ML-r2SCAN+rVV10 with HSE06 band edges predicts that cubic CaO(100)/monoclinic CaGa₄O₇(110), coincidence cell 2 has a valence offset (film less substrate) of 0.81 eV. ML-r2SCAN+rVV10 with HSE06 band edges predicts that high-temperature hexagonal BaAl₂O₄(0001)/hexagonal K₃Sb(0001) has a valence offset (film less substrate) of -3.57 eV.